Surrogate-model predictions for materials that may not exist (not simulated directly).

crystal  method  remark  electron Schottky barrier [eV]
calcium disilicide–zinc oxide (000-1) interface  ML-r2SCAN with HSE06 band edges  this method failed a lab check  -0.1
Ta₃Sb–AlGaN₂ (000-1) interface  ML-r2SCAN with HSE06 band edges  this method failed a lab check  1.6
Hf₅Si₃–silicon (110) interface, with interfacial Be  ML-r2SCAN with HSE06 band edges  this method failed a lab check  0.4
Fe3Si on Si(110), with segregated Li  ML-r2SCAN with HSE06 band edges  this method failed a lab check  0.4
palladium monosilicide–F-terminated diamond (110) interface  ML-r2SCAN with HSE06 band edges  this method failed a lab check  0.9
HfNi₂Ga–F-terminated diamond (110) interface  ML-r2SCAN with HSE06 band edges  this method failed a lab check  0.6
Au3Cu on 4H-SiC(0001)  ML-r2SCAN with HSE06 band edges  this method failed a lab check  1.7
Hf2Ga on ZnO(000-1)  ML-r2SCAN with HSE06 band edges  this method failed a lab check  0.0
TiIr3 on AlSb(001)  ML-r2SCAN with HSE06 band edges  this method failed a lab check  1.1
ZrRuSi–Ga₂AsP (001) interface  ML-r2SCAN with HSE06 band edges  this method failed a lab check  0.9
Zr2Ga on diamond(001)  ML-r2SCAN with HSE06 band edges  this method failed a lab check  3.9
Hf₅Si₃–silicon (110) interface  ML-r2SCAN with HSE06 band edges  this method failed a lab check  0.4
Y₃Ge₅–gallium nitride (0001) interface  ML-r2SCAN with HSE06 band edges  this method failed a lab check  1.0
V₃Sb–aluminum phosphide (001) interface  ML-r2SCAN with HSE06 band edges  this method failed a lab check  0.7
VPt₂–4H-SiC (0001) interface  ML-r2SCAN with HSE06 band edges  this method failed a lab check  1.8
Ta₃Sn–germanium (111) interface  ML-r2SCAN with HSE06 band edges  this method failed a lab check  0.6
Y₂In–gallium nitride (000-1) interface  ML-r2SCAN with HSE06 band edges  this method failed a lab check  0.6
ZrBi–germanium (111) interface  ML-r2SCAN with HSE06 band edges  this method failed a lab check  0.4
niobium monosulfide–6H-SiC (000-1) interface  ML-r2SCAN with HSE06 band edges  this method failed a lab check  1.2
V₃B₂–Ga₂AsSb (001) interface  ML-r2SCAN with HSE06 band edges  this method failed a lab check  0.2
V₃Pt–AlGaN₂ (0001) interface  ML-r2SCAN with HSE06 band edges  this method failed a lab check  0.9
Cr₃Ge–diamond (110) interface  ML-r2SCAN with HSE06 band edges  this method failed a lab check  4.1
Nb₃Ga₂–silicon (110) interface  ML-r2SCAN with HSE06 band edges  this method failed a lab check  0.4
TaPd2 on Ga2AsSb(110)  ML-r2SCAN with HSE06 band edges  this method failed a lab check  0.1